Surrogate-model predictions

zinc-blende GaAs [F-43m], O on As's site next to Se on As's site / estimated hybrid DFT (HSE06) / complex binding energy ((O_As–Se_As)^2+ from O_As^+ + Se_As^+, energy released on pairing): -0.15 eV
cubic BN, carbon-yttrium pair (C_B–Y_B) / estimated hybrid DFT (HSE06) / complex binding energy ((C_B–Y_B)^- from C_B^- + Y_B^0, energy released on pairing): 1.19 eV
zinc-blende SiGe [F-43m], Cr on Si's site next to a vacancy of Si, an ordered alloy / ML-predicted hybrid DFT (HSE06) / complex binding energy ((Cr_Si–v_Si)^- from Cr_Si^0 + v_Si^-, energy released on pairing): 0.42 eV
tetragonal SrTiO3 [I4/mcm], lithium-hydrogen pair (Li_Ti–H_i) / estimated hybrid DFT (HSE06) / complex binding energy (Fermi level at the conduction band minimum, energy released on pairing): 0.4 eV